triclinic VCd2Fe4P3O16 (#2) was studied in ML-r2SCAN shifted to the HSE06 gap, where its coefficient of direct absorption for 589 nm light equals 0.0 per μm.

monoclinic MgVF6 (#12) was studied in ML-r2SCAN shifted to the HSE06 gap, where its coefficient of direct absorption for 589 nm light equals 0.0 per μm.

K2CaCdP2 (Ibam) was studied in ML-r2SCAN+rVV10 shifted to the HSE06 gap, where its coefficient of direct absorption for 589 nm light equals 0.5 per μm.

Within ML-r2SCAN shifted to the HSE06 gap, triclinic K2AgNbO4 (#2) is found to have a coefficient of direct absorption for 589 nm light of 0.0 per μm.

Within ML-r2SCAN shifted to the HSE06 gap, monoclinic Fr5IrO6 (#12) is found to have a coefficient of direct absorption for 589 nm light of 2.9 per μm.

triclinic Rb2TePdPb2S6 (#1) was studied in ML-r2SCAN shifted to the HSE06 gap, where its coefficient of direct absorption for 589 nm light equals 6.3 per μm.

orthorhombic TlSn2AsO8 (#65) was studied in ML-r2SCAN shifted to the HSE06 gap, where its coefficient of direct absorption for 589 nm light equals 0.1 per μm.

Within ML-r2SCAN+U shifted to the HSE06 gap, cubic Ca2CrVO6 (#225) is found to have a coefficient of direct absorption for 589 nm light of 0.1 per μm.

tetragonal Cs3Sr2Br2F5 (#139) was studied in ML-r2SCAN+rVV10 shifted to the HSE06 gap, where its coefficient of direct absorption for 589 nm light equals 0.0 per μm.

Within ML-r2SCAN+rVV10 shifted to the HSE06 gap, orthorhombic C4H10BFN2O (#44) is found to have a coefficient of direct absorption for 589 nm light of 0.0 per μm.

Within ML-r2SCAN+rVV10 shifted to the HSE06 gap, Rb2NaPaTe4 (P2/m) is found to have a coefficient of direct absorption for 589 nm light of 7.5 per μm.

triclinic V2Ga4O11 (#2) was studied in ML-r2SCAN+U shifted to the HSE06 gap, where its coefficient of direct absorption for 589 nm light equals 0.0 per μm.

monoclinic Li2Y4P2H2O11 (#4) was studied in ML-r2SCAN shifted to the HSE06 gap, where its coefficient of direct absorption for 589 nm light equals 0.0 per μm.

rhombohedral Y3IrO6 (#148) was studied in ML-r2SCAN+rVV10 shifted to the HSE06 gap, where its coefficient of direct absorption for 589 nm light equals 0.0 per μm.

Within ML-r2SCAN+rVV10 shifted to the HSE06 gap, cubic Ba2SrSb3Au3Se9 (#218) is found to have a coefficient of direct absorption for 589 nm light of 5.5 per μm.

Within ML-r2SCAN+rVV10 shifted to the HSE06 gap, tetragonal BaCa2SbAs (#99) is found to have a coefficient of direct absorption for 589 nm light of 0.1 per μm.

Within ML-r2SCAN shifted to the HSE06 gap, monoclinic AgSc2O6 (#14) is found to have a coefficient of direct absorption for 589 nm light of 17.2 per μm.

Within ML-r2SCAN shifted to the HSE06 gap, cubic Pu(GaF4)3 (#226) is found to have a coefficient of direct absorption for 589 nm light of 0.0 per μm.

Within ML-r2SCAN+U shifted to the HSE06 gap, ZnCaTeO6 (P42nm) is found to have a coefficient of direct absorption for 589 nm light of 0.0 per μm.

orthorhombic B2TeO6 (#72) was studied in ML-r2SCAN shifted to the HSE06 gap, where its coefficient of direct absorption for 589 nm light equals 0.0 per μm.

Within ML-r2SCAN shifted to the HSE06 gap, tetragonal SrAg2F8 (#97) is found to have a coefficient of direct absorption for 589 nm light of 0.0 per μm.

Within ML-r2SCAN+rVV10 shifted to the HSE06 gap, tetragonal K4PoTe (#123) is found to have a coefficient of direct absorption for 589 nm light of 0.0 per μm.

orthorhombic Cs2FAlAs2 (#72) was studied in ML-r2SCAN+rVV10 shifted to the HSE06 gap, where its coefficient of direct absorption for 589 nm light equals 0.4 per μm.

trigonal SrHf(AsO4)2 (#147) was studied in ML-r2SCAN shifted to the HSE06 gap, where its coefficient of direct absorption for 589 nm light equals 0.0 per μm.